Surrogate-model predictions

* GeO2, Fe_Ge–V_Ge pair [-3], rutile: surrogate r2SCAN migration barrier 2.98 eV